Estimates from a network trained on simulations for materials that may not exist (not first-principles results):

Calculations on crystalline HfMo/HfO2 with ML-r2SCAN meta-GGA (remark: a learned potential made the glass; this method failed a lab check) yield an effective work function of 3.66 eV.

Calculations on crystalline La on amorphous ZrO2 with ML-r2SCAN meta-GGA (remark: a learned potential made the glass; this method failed a lab check) yield an effective work function of 3.56 eV.

With ML-r2SCAN meta-GGA, we obtain for AuMo/HfO2 (remark: a learned potential made the glass; this method failed a lab check) an effective work function of 4.33 eV.

With ML-r2SCAN meta-GGA, we obtain for Ti3Sn/ZrO2, interfacial oxygen 2 nm⁻² (remark: a learned potential made the glass; this method failed a lab check) an effective work function of 3.70 eV.

Calculations on crystalline Ti3Sc/Al2O3 with ML-r2SCAN meta-GGA (remark: a learned potential made the glass; this method failed a lab check) yield an effective work function of 3.49 eV.

With ML-r2SCAN meta-GGA, we obtain for largely disordered Re3Y/Al2O3, interfacial oxygen 7 nm⁻² (remark: a learned potential made the glass; this method failed a lab check) an effective work function of 3.74 eV.

Calculations on Zr3Os/HfO2 with ML-r2SCAN meta-GGA (remark: a learned potential made the glass; this method failed a lab check) yield an effective work function of 3.48 eV.

Calculations on AlHf/HfSiO4 with ML-r2SCAN meta-GGA (remark: a learned potential made the glass; this method failed a lab check) yield an effective work function of 3.93 eV.